ML estimates

At the ML-r2SCAN+rVV10 level, a cubic ZrRh3 (110)/fcc Au (110) junction, fit 2 (remark: this method failed a lab check) shows a work of separation W_sep of 3.8 J m⁻².
At the ML-HSE06 + SOC level, the junction between InGaP (18.75% In) and AlGaAs (18.75% Al), (001) orientation, at the in-plane lattice constant of GaP (remark: this method failed a lab check) shows a CBO (Al0.1875Ga0.8125As relative to In0.1875Ga0.8125P) of 0.0 eV.
According to ML-r2SCAN, orthorhombic Y4HfO8 (Pnma) has an ε(0) of 17.
According to ML-r2SCAN, non-crystalline Zn58.5O7.5N34 (remark: a learned potential made the glass) has a zero-frequency dielectric constant of 15.
At the ML-r2SCAN+rVV10 level, monoclinic Ga2TeSe2 (Cc) shows a shear modulus G of 22 GPa.
According to ML-r2SCAN, the Cu3Au/a-Al2O3 interface (remark: a learned potential made the glass; this method failed a lab check) has an effective work function (EWF) of 4.4 eV.
According to ML-r2SCAN+rVV10, orthorhombic SrCa(SO4)2 (Amm2) has a mh of 4 m_e.
At the ML-r2SCAN+rVV10 with HSE06 band edges level, cubic ZnS (110) covered by hcp Lu (10-11) (remark: this method failed a lab check) shows a barrier height ΦBn of 1.0 eV.
At the ML-r2SCAN+U level, the interchange of one Sc atom and one As atom in monoclinic ScAsO4 (scandium arsenate) (C2/m) (charge: 0) shows a formation energy of a close antisite pair of 2.9 eV.
According to an ML model of a dielectric-dependent hybrid + SOC, CaHfO3/PbZrO3 on CaZrO3(001) (remark: this method failed a lab check) has a CBO (PbZrO3 relative to CaHfO3) of -2.2 eV.
At the ML-r2SCAN+rVV10 level, non-crystalline In14.3Sn11.4Hf8.1Zn2.9O63.3 (remark: a learned potential made the glass) shows a mass density (ρ) of 7.3 g cm⁻³.
At the ML-r2SCAN level, the (121) surface plane of orthorhombic CuCrMgSe4 (Imma) shows a surface energy γ of 0.5 J m⁻².
At the ML-HSE06 level, rhombohedral CsNa2Mn3Cl9 (R-3m) shows an estimated bandgap energy of 5.3 eV.
According to ML-r2SCAN+rVV10, triclinic C7H9ClN4O2 (P-1) has an electron band mass of 6 m_e.
According to an ML model of the study of a defect (r2SCAN, against HSE06's band edges), interstitial H in BAs (P63mc) (remark: further charges may be stable) has a ΔEf of the defect at midgap under optimal growth conditions for its formation of 2.8 eV.
At the ML-r2SCAN level, the (221) surface of LiAlP2S6 (C2) (from the bulk band edges) shows an ionization energy of 6.6 eV.
At the ML-HSE06 + SOC level, the junction between Ge and In0.0625Ga0.9375P0.0625Sb0.9375, (001) orientation, at the in-plane lattice constant of In0.75Al0.25As (remark: this method failed a lab check) shows a VBO (Ge relative to In0.0625Ga0.9375P0.0625Sb0.9375) of 0.1 eV.
At the ML-r2SCAN level, orthorhombic Y4CuTe3 (Cmmm) shows a plasma frequency of 2.4 eV.
According to ML-r2SCAN with HSE06's shift, non-crystalline La35.7Hf5.3O48.3N10.6 (remark: a learned potential made the glass; this method failed a lab check) has an estimated Tauc gap of 3.3 eV.
At the ML-r2SCAN+rVV10 with HSE06 band edges level, TiAl (101) on SnO (001) (litharge type) shows a barrier height ΦBn of -0.2 eV.
At the ML-HSE06 level, CdAlSbTe (R3m) shows a ΔHf of -0.4 eV per atom.
According to ML-r2SCAN, non-crystalline La24.9Sc8.2Si5.8O61.2 (remark: a learned potential made the glass) has an energy of formation of -3.5 eV per atom.
At the ML-RPBE level, the (111) surface plane of cubic UPt7 (Fm-3m) shows an E_ads(O) from RPBE of -0.4 eV.
At the ML-r2SCAN+rVV10 level, the Sb (0001)–single-layer ZrNCl interface shows an unrelaxed work of adhesion of 0.2 J m⁻².